# Neural-network predictions for real and hypothetical materials (not first-principles results)

Calculations on the (011) face of TaWO4 (Ima2) with ML-r²SCAN+U yield a valence band maximum below the vacuum level of 5.19 eV.